Output of a DFT surrogate for real and hypothetical materials (not simulated directly).

When the YInO3/KNbO3 interface, strained to LaInO3 (001) is calculated with an ML model of a dielectric-dependent hybrid+SOC (remark: this method failed a lab check), the conduction-band offset (second layer minus the first layer) is -1.69 eV.
We ran an ML model of a dielectric-dependent hybrid+SOC on the Sr0.5Ca0.5Zr0.75Sn0.25O3/La0.5Y0.5Al0.25Sc0.75O3 interface, strained to LaGaO3 (001) (remark: this method failed a lab check) and found that its conduction-band offset (second layer minus the first layer) is 0.63 eV.
When the AgTaO3/KTaO3 interface, strained to BiSc0.25In0.75O3 (001) is calculated with an ML model of a dielectric-dependent hybrid+SOC (remark: this method failed a lab check), the conduction-band offset (second layer minus the first layer) is -0.17 eV.
When the β-Ga1.5Al0.5O3/β-Al0.25In0.25Ga1.5O3 interface, strained to β-In0.25Ga1.75O3 (010) is calculated with an ML model of a dielectric-dependent hybrid+SOC (remark: this method failed a lab check), the conduction-band offset (second layer minus the first layer) is -0.42 eV.
When the LaLu0.5Ga0.5O3/BaTi0.5Sn0.5O3 interface, strained to BaZrO3 (001) is calculated with an ML model of a dielectric-dependent hybrid+SOC (remark: this method failed a lab check), the conduction-band offset (second layer minus the first layer) is -2.20 eV.
We ran an ML model of a dielectric-dependent hybrid+SOC on the KSb0.75Ta0.25O3/AgTaO3 interface, strained to SrTiO3 (001) (remark: this method failed a lab check) and found that its conduction-band offset (second layer minus the first layer) is 0.90 eV.
When CaSnO3/CaHf0.75Ge0.25O3 on BaTiO3(001) is calculated with an ML model of a dielectric-dependent hybrid+SOC (remark: this method failed a lab check), the conduction-band offset (second layer minus the first layer) is 2.06 eV.
We ran an ML model of a dielectric-dependent hybrid+SOC on the La0.5Bi0.5Ga0.75In0.25O3/LaScO3 interface, strained to LaGaO3 (001) (remark: this method failed a lab check) and found that its conduction-band offset (second layer minus the first layer) is 1.55 eV.